Estimates for ideal, clean interfaces

compound & theory & remark & result \\
\hline
Co₂MnGa (100)/SrTiO₃ (110) interface & ML-r2SCAN+rVV10 & this method failed a lab check: work of separation & separation work 1.8 J m-2 \\
Cu₃Al (001)/β-W (110) interface & ML-r2SCAN+rVV10 & - & separation work 4.1 J m-2 \\
CuAu (101)/orthorhombic perovskite-type LaInO₃ (001) & ML-r2SCAN+rVV10 & this method failed a lab check: a work of adhesion's change between two substrates & ideal work of separation (W_sep) 1.1 J m-2 \\
Fm-3m CoSi2(110) on P63/mmc Na3Sb(0001) & ML-r2SCAN+rVV10 & this method failed a lab check: work of separation & separation work 0.8 J m-2 \\
Lu₂Si₂O₇ (110)/K₂PtCl₄ (111) interface & ML-r2SCAN+rVV10 & - & separation work 0.4 J m-2 \\
Ti₃Ge (110)/W₂C (111) interface & ML-r2SCAN+rVV10 & - & separation work 4.3 J m-2 \\
IrGe₄ (0001)/Co₂Al₉ (101) interface & ML-r2SCAN+rVV10 & - & separation work 3.2 J m-2 \\
PdAs₂ (110)/Ni (111) interface & ML-r2SCAN+rVV10 & - & separation work 2.7 J m-2 \\
YbIn (100)/Cu₁₅Si₄ (110) interface & ML-r2SCAN+rVV10 & - & separation work 2.7 J m-2 \\
CdF₂ (111)/ε-GaSe (0001) interface & ML-r2SCAN+rVV10 & - & separation work 0.4 J m-2 \\
LiPb (011̄2)/SnO₂ (110) interface & ML-r2SCAN+rVV10 & this method failed a lab check: work of separation & separation work 1.6 J m-2 \\
Pm-3m Ti3InN(100) on Pnma LaAsTe(101) & ML-r2SCAN+rVV10 & this method failed a lab check: work of separation & separation work 1.9 J m-2 \\
β-W (111)/KNdS₂ (0001) interface & ML-r2SCAN+rVV10 & this method failed a lab check: work of separation & separation work 0.6 J m-2 \\
TaSi₂ (101̄0)/Hf₅Al₃N (101̄0) interface & ML-r2SCAN+rVV10 & - & separation work 3.6 J m-2 \\
AuSn (101̄0)/Sc₂C (0001) interface & ML-r2SCAN+rVV10 & - & separation work 2.5 J m-2 \\
Rb₂O (111)/NdOBr (001) interface & ML-r2SCAN+rVV10 & - & separation work 0.3 J m-2 \\